Approximate values: calculated results with some random noise added.

For a substitutional fluorine impurity at the oxygen site (F_{O}) in ordered Hf0.5Zr0.5O2 (Pc, no. 7, ordered alloy), approximate PBE0 gives the transition level above valence band (0/-1) as 5.3 eV.
Approximate r²SCAN puts the lowest energy found relative to the nearest pair (charge 0, 4.5 Å apart) for the zinc-carbon pair (Zn_{Ga}–C_{Ga}) in wurtzite GaN at about 0.49 eV.
Q: What is the approximate r²SCAN segregation energy (from the interior of InP) for the S-on-As or S-on-P substitutional defect at the interface of In0.5Ga0.5As on (001) InP (1.43·10¹⁴ at./cm²)? A: -0.15 eV.
The electron barrier from the first layer into the second that approximate HSE06 + SOC assigns to the SiGe (75% Ge)/GeSn (6.25% Sn) interface (substrate: Si0.25Ge0.75(001)) is 0.04 eV.
The short answer is that the approximate HSE06 metastable transition level below conduction band (-1/-2) for Sr on Zr's site next to Y on Zr's site in monoclinic ZrO2 (P21/c) (remark: the host may rearrange around Sr_Zr–Y_Zr(-1)) is 2.99 eV.
Estimated segregation energy per defect for a Σ5(210) CSL boundary in Mo decorated with O at interstice no. 1 (approximate r²SCAN): about -3.0 eV.
The approximate PBE0 number for the transition level above valence band (+1/0) of a substitutional silicon impurity at the hafnium site (Si_{Hf}) in o-HfO2 (Pca21, no. 29) is 1.5 eV.
Approximate r2SCAN+rVV10 with HSE06 band edges | P63/mmc InGaO3(11-20) on F-43m GaAs(110) | conduction offset (film less substrate) | about -1.17 eV
